Estimated by a model fitted to DFT

formula & space group & system & functional & result \\
\hline
bixbyite In2O3 & - & C substituting for O adjacent to Ta substituting for In & surrogate HSE06 & binding energy, neutral complex from neutral partners 0.74 eV \\
zinc-blende GaAs & F-43m & extra K atom between lattice sites and the Ga_As substitutional defect side by side & surrogate HSE06 & binding energy (positive if they attract) (Ga_As(-1) + K_i(+1) → Ga_As–K_i(0)) 0.55 eV \\
InGaZnO4 & P2/m & In on the Ga sublattice as a nearest neighbour of Be occupying one Ga site, an ordered alloy & ML-predicted HSE06 & binding energy for E_F pinned at the conduction band's bottom 0.13 eV \\
β-Ga2O3 & C2/m & single Ga vacancy immediately neighbouring a vacancy left by a missing Ga atom & ML-estimated HSE06 & energy lowering upon pairing, v_Ga(-2) + v_Ga(-2) → v_Ga–v_Ga(-4) -0.24 eV \\
rhombohedral LaAlO3 & R-3c & Re at a site normally held by Al directly beside a single H interstitial & surrogate HSE06 & binding energy of the 0 complex 1.17 eV \\
θ-Al2O3 & C2/m & P on Al's site next to Sr on Al's site & ML-estimated HSE06 & binding energy (positive if they attract) (P_Al(-2) + Sr_Al(-1) → P_Al–Sr_Al(-3)) -0.22 eV \\
w-AlN & - & interstitial K atom directly beside Y substituting for Al & ML-HSE06 & fixed-charge binding energy for Y_Al(0) + K_i(-1) → Y_Al–K_i(-1) 0.59 eV \\
monoclinic ZrO2 & - & nearest-neighbour pair of the O_i defect and the Te-on-O substitution & ML-estimated HSE06 & binding energy for all-neutral constituents 1.55 eV \\
MgO & Fm-3m & substitutional nitrogen on the oxygen sublattice next to zinc replacing a magnesium atom & estimated HSE06 & defect-pair binding energy for N_O(+1) + Zn_Mg(0) → N_O–Zn_Mg(+1) 0.56 eV \\
wurtzite GaN & - & B_Ga substitution paired with a C_i interstitial & ML-HSE06 & E_B (neutral) 1.73 eV \\
wurtzite BeO & P63mc & vacancy on the Be site beside As on the Be site & ML-predicted HSE06 & binding energy of the neutral pair 7.41 eV \\
wurtzite ZnO & - & I on O's site next to a vacancy of Zn & ML-predicted HSE06 & pair binding energy for a Fermi level at the conduction band's bottom 2.69 eV \\
ZnTe & F-43m & single Al atom replacing Zn directly beside C on the Te sublattice & surrogate HSE06 & binding energy with pair and constituents neutral 2.65 eV \\
C & Fd-3m & Mg_C-Fe_i complex & ML-HSE06 & binding energy of the complex formed via Mg_C(+1) + Fe_i(+1) → Mg_C–Fe_i(+2) 3.16 eV \\
rutile GeO2 & - & carbon on the germanium site next to gallium substituting for germanium & estimated HSE06 & association energy for C_Ge(0) + Ga_Ge(-1) → C_Ge–Ga_Ge(-1) 0.21 eV \\
zinc-blende GaP & - & Sb on Ga's site next to Sc on Ga's site & ML-estimated HSE06 & complex binding energy with E_F at mid-gap 0.04 eV \\
HfZrO4 & Pc & In_Zr-Mn_Hf pair, an ordered alloy & estimated HSE06 & binding energy (positive if they attract) (In_Zr(-1) + Mn_Hf(-2) → In_Zr–Mn_Hf(-3)) -0.22 eV \\
4H-SiC & P63mc & single Re atom replacing C and substitutional Cd on the C site side by side & ML-estimated HSE06 & pair binding energy for a Fermi level at the conduction band's bottom 0.55 eV \\
hexagonal La2O3 & - & P on La's site next to interstitial C & ML-HSE06 & reaction energy gain for P_La(+2) + C_i(+2) → P_La–C_i(+4) 1.65 eV \\
CuAu-type InGaAs2 & - & O_As substitution paired with sulfur on the arsenic site, an ordered alloy & surrogate HSE06 & complex binding energy, O_As(+1) + S_As(+1) + 2 e⁻ → O_As–S_As(0) 0.12 eV \\
hafnon, HfSiO4 & - & W substituting for Hf directly beside Sc occupying one Hf site & ML-HSE06 & binding energy (positive if they attract) (Sc_Hf(-1) + W_Hf(-4) → Sc_Hf–W_Hf(-5)) -1.17 eV \\
hexagonal BN & - & first-neighbour pair formed by the Al-on-B substitution and the Y_B substitutional defect & surrogate HSE06 & fixed-charge binding energy for Al_B(-1) + Y_B(0) → Al_B–Y_B(-1) 0.74 eV \\
diamond-cubic Ge & - & 1NN complex of a single Si atom replacing Ge with Cl on the Ge sublattice & ML-predicted HSE06 & equilibrium binding energy at the conduction band's bottom 0.26 eV \\
SiGe, ordered as zinc blende (the real alloy is random) & - & complex of O at a site normally held by Ge and an empty Si lattice site at nearest-neighbour separation & surrogate HSE06 & binding energy (positive if they attract) (O_Ge(0) + v_Si(-1) → O_Ge–v_Si(-1)) 2.55 eV \\